Surrogate-model predictions for materials that may not exist (not calculations).

[ML-r2SCAN+rVV10] Al13H13CuRbN2O3S in P-1: shear modulus = 13.2 GPa
[ML-r2SCAN] Ga₄CuIn₃ in P4mm, No. 99: shear modulus = 11.9 GPa
[ML-r2SCAN] Ba₄AcIr₃O₁₂ in C2/m, No. 12, (311) facet: surface energy per unit area = 0.93 J/m2
[ML-r2SCAN] Sr₂Ni₂Hg in P2₁/c, No. 14: shear modulus = 19.7 GPa
[ML-r2SCAN+rVV10] K(110) deposited on TiSi₂(010) (C49 type) (remark: this method failed a lab check): work of separation = 0.94 J/m2
[ML-r2SCAN+rVV10] film of PdSi(011) on BaSnF₆(011̄2) (remark: this method failed a lab check): work of separation = 0.62 J/m2
[ML-r2SCAN+rVV10] SnTeSe in Pm-3n (remark: without LO-TO splitting): top zone-centre optical mode = 201 cm^-1
[ML-r2SCAN with hybrid band edges] interface between a-Hf₂Tm₂O₇ and 4H-SiC (remark: a learned potential made the glass; this method failed a lab check; 4f levels left out): conduction band discontinuity (insulator relative to the semiconductor) = 0.54 eV
[ML-r2SCAN] amorphous Zn57Fe43 oxide (remark: a learned potential made the glass): DC dielectric constant = 13.9
[ML-HSE06] Co5O6 in C2/m, (10-2) surface, from the bulk band edges: VBM depth below vacuum = 5.83 eV
[ML-r2SCAN+rVV10] C₆H₁₈N₄O₇Li₂ in P1̄, No. 2: formation enthalpy = -0.69 eV per atom
[ML-r2SCAN+rVV10] SrCa3Te4 in Cmmm: predicted band-gap energy = 1.95 eV
[ML-r2SCAN with HSE06 band edges] Sc2WO6 in P212121, O vacancy, in the growth that favours it most (remark: further charges may be stable): defect formation energy E^f for a mid-gap Fermi level = -0.21 eV
[ML-r2SCAN+rVV10 with HSE06 band edges] Fm-3m CaO(100) on P21/m PbTi3O7(101): VBO (film − the substrate) = 0.04 eV
[ML-r2SCAN+rVV10] Si₂₉.₁Al₁₀.₂O₃₄.₆N₂₆.₁ glass (remark: a learned potential made the glass): modulus of elasticity = 160 GPa
[ML-r2SCAN+rVV10] amorphous La47Si27In15Sr11 oxide (remark: a learned potential made the glass): modulus of elasticity = 76 GPa